Estimates, from a fitted model

Table. ML-estimated elastic constant C11 [GPa].
Sc<sub>5</sub>Sn<sub>10</sub>Ir<sub>4</sub>, 179
Ni<sub>54</sub>Fe<sub>23</sub>Al<sub>23</sub>, 182
Y<sub>4</sub>ZrSi<sub>3</sub>C, 182
Mg<sub>0.15</sub>Hg<sub>0.85</sub>Se, 71
Ga<sub>0.49</sub>Mn<sub>0.51</sub>, 175
RbNiCl<sub>2.88</sub>F<sub>0.12</sub> (#194), 39.5
CrCoRh, 308
Sc2P7C12, 105